Estimates, from a fitted model

# ML-estimated bandgap [eV]; ML-estimated shear modulus μ [GPa]; ML-estimated heat conductivity [W/(m K)]; ML-estimated energy of formation [eV/atom]; ML-estimated Young's modulus [gigapascals]
Y2Ti0.96Zr0.04S5 | 1.19 43.7 1.50 -2.0 110
CsSn0.4Ge0.6Br3 | 2.08 8.0 0.427 -1.3 20.9
AlNaS2 | 4.34 15.2 3.18 -1.5 39.6
Ag2KTeS6 | 2.04 11.0 0.53 -0.31 28.7
Nb2ZrO7 | 3.44 66 2.40 -3.1 174
Pt3CoO6 | 0.98 70 8.9 -0.78 188
Cs2NaEu0.4Sc0.6I6 | 2.25 6.5 0.501 -1.6 16.5
RbLiSi2H4S7 | 4.19 7.8 1.08 -0.79 20.0
Mg2GeSe3.95Te0.05 | 1.97 22.9 1.29 -1.0 58
La2P3H4.98F0.02O10 | 7.39 26.1 2.51 -2.3 67
Eu2GeO4 | 2.32 40.5 3.02 -2.9 105
CsLi0.9W1.1O6 | 3.69 14.9 1.21 -1.8 38.4
Dy4Te3Se4 | 0.97 23.9 1.63 -1.8 62
La3Ta4Zn2S3N9 | 1.75 78 2.68 -1.4 196
tetragonal Sm0.57Dy0.43ClO (space group P4/nmm) | 4.94 42.1 2.39 -3.4 103
NaAl0.03Ga0.97O2 | 4.66 34.6 6.4 -2.2 90